# Learned estimates of DFT results for materials that may not exist (not first-principles results)

[ML-r2SCAN+rVV10] MnSb2Br2 (space group P-3m1), (0001) face: surface energy σ = 0.10 J m-2
[ML-r2SCAN+rVV10] interface between Al3Sc (111) and MoC (10−10) (tungsten carbide type) (remark: this method failed a lab check): work of separation = 3.86 J m-2
[ML-r2SCAN] Ba2SrGa4Ag7Ge4 (space group R32), neutral Ag vacancy, Ag-rich: defect formation energy = 0.51 eV
[ML-r2SCAN] CuAlLa2N4 (space group Pnnm): bulk modulus B_0 = 149 GPa
[ML-r2SCAN] Ga5Ni3 (space group P63/mcm): enthalpy of formation = -0.26 eV/atom
[ML-r2SCAN+rVV10 with HSE06 band edges] trigonal Si3N4 (10-10) on top of monoclinic SrNb2O6 (010): VBO (Si3N4 − SrNb2O6) = 2.13 eV
[ML-HSE06] BaSb2B2O7 (space group R32), tellurium atom occupying an antimony lattice site (TeSb) (remark: further charges may be stable): (+1/0) defect level above the top of the valence band = 2.98 eV
[ML-r2SCAN+rVV10] amorphous Al62Bi38 oxide (remark: a learned potential made the glass): Young's modulus (Y) = 88 GPa
[ML-HSE06] Ba4Ta2O9 (space group P-3c1), (0001) face, from the bulk band edges: ionisation energy = 3.48 eV
[ML-HSE06 + spin-orbit coupling] In0.1875Ga0.8125As0.625Sb0.375/Al0.375Ga0.625Sb on InP(001) (remark: this method failed a lab check): CBO (Al0.375Ga0.625Sb − In0.1875Ga0.8125As0.625Sb0.375) = 0.61 eV
[an ML model of the study of adsorption in HSE06 (starting from r2SCAN's structures)] DyFeSi3 (space group I4mm), (110) face: HSE06 ΔE_ads(H) = -0.61 eV
[ML-HSE06 + spin-orbit coupling] GaAs/Hg0.1875Zn0.8125S0.5Se0.5 on GaAs(001) (remark: this method failed a lab check): VBO (GaAs − Hg0.1875Zn0.8125S0.5Se0.5) = 0.91 eV